Approximate values: calculated results with some random noise added.

With the approximate r²SCAN with HSE06 band edges functional, the p-type Schottky barrier height for the Dy–AlGaAs2 (001) interface (remark: this method failed a lab check: a barrier's change between two contacts on one III–V crystal; this method failed a lab check: a barrier's change between two nitrides or other such compounds on Si or Ge; 4f levels left out) works out to 1.47 eV.
For the valence band discontinuity ΔEv (positive if higher in 4H-SiC) for a-B0.9Hf0.1O0.94N0.4 on a 4H-SiC substrate (remark: a learned potential made the glass), the approximate r²SCAN with hybrid band edges value is 1.68 eV.
In the case of Zn3Cu on amorphous SiO2 (remark: a learned potential made the glass; doubtful), the p-type Schottky barrier height from approximate r²SCAN with HSE06 band edges is about 5.84 eV.
The approximate r²SCAN with HSE06 band edges functional places the p-type Schottky barrier height for the Y5Si3–Si (001) interface, with Be segregation (remark: this method failed its lab check) at 1.1 eV.
Property: p-type Schottky barrier height; system: orthorhombic Sn2S3 (001) contacted by B2 TiRe (111) (remark: this method failed a lab check: a barrier's change between two metals on one substrate); approximate r²SCAN+rVV10 with HSE06 band edges value: about 0.89 eV.
Applied to hexagonal MoS2 (0001) contacted by trigonal ZrTe2 (0001) (remark: this method failed a lab check: a barrier's change between two metals on one substrate), approximate r²SCAN+rVV10 with HSE06 band edges gives the p-type Schottky barrier height as -0.33 eV.
Estimated p-type Schottky barrier height for MgCu2 on AlGaSb2(110) (remark: this method failed its lab check) (approximate r²SCAN with HSE06 band edges): about 0.6 eV.
